Estimates, from a fitted model

# ML-estimated highest phonon frequency [cm⁻¹]; ML-estimated incompressibility [gigapascals]; ML-estimated volume per atom [Å³ per atom]; ML-estimated hardness [GPa]; ML-estimated thermal conductivity [W/(m K)]
Eu$_3$Er$_6$V$_2$Ni$_3$P$_{19}$: 440, 94, 18.28, 6.2, 3.1
LaMoO$_4$Cl (C2/m): 870, 61, 16.81, 3.3, 2.6
La$_2$CdI$_2$Br$_6$: 190, 23.0, 33.1, 0.9, 0.47
H$_7$In$_2$ (Cmmm): 2600, 8.5, 14.87, 1.5, 5.4
HfNbTe4: 240, 37.1, 27.6, 1.8, 3.2
Na$_2$CuGeO$_4$: 820, 68, 13.05, 4.2, 3.8
Y$_{23}$B$_{50}$: 680, 166, 12.05, 13, 47
K$_{0.9}$Ag$_{0.1}$BrF$_6$: 590, 14.5, 15.84, 1.1, 1.0
Te$_{0.2}$WO$_{1.8}$: 720, 161, 12.46, 13, 10
Sr4Cr2SnO5: 570, 82, 16.98, 5.6, 1.5
CdZrTa2O8: 860, 172, 11.97, 7.6, 2.3
NiH$_6$C$_4$O$_5$: 3400, 19.5, 9.60, 2.4, 2.7
NiIr$_{0.54}$W$_{0.46}$O$_3$: 800, 195, 10.45, 9, 4.3
YBiMnCoO6: 650, 142, 11.60, 8, 1.8
Yb2PdC2: 990, 106, 16.04, 5.3, 9
Cu$_2$Zn$_{0.1}$Fe$_{0.9}$SnS$_4$: 350, 71, 19.94, 2.9, 3.0
Si$_{12}$SbPt$_4$: 440, 146, 16.93, 10, 13
TiCoS: 400, 149, 13.13, 7.5, 7.3
TaZn2InN4: 790, 147, 13.32, 9, 9
Ba4CaSr4WO12: 660, 86, 17.30, 5.0, 1.1
CaBr$_6$: 280, 9.8, 34.4, 0.51, 0.73
NaBr$_{0.98}$Cl$_{0.02}$: 150, 20.7, 26.7, 0.14, 2.3
Ga$_2$SiS: 430, 70, 21.4, 5.5, 7.5
RbTaSn3O9: 890, 111, 14.93, 7.4, 3.2
BaHo$_6$Mn$_7$As$_2$O$_{29}$: 810, 158, 12.15, 9, 2.3
Hf(GeO$_2$)$_2$: 740, 65, 15.05, 5.2, 2.8
GaCN: 1600, 109, 12.75, 14, 32
Zn$_2$Re$_2$S$_7$: 440, 70, 18.71, 4.3, 4.0
NaSi$_2$BiO$_6$: 1100, 63, 13.16, 5.9, 1.8
Cs2SnF6: 560, 18.5, 19.76, 0.9, 1.7
Mn$_3$Sn$_2$O$_6$: 610, 111, 12.56, 5.3, 3.8
Ni$_2$IN: 730, 60, 16.49, 3.9, 12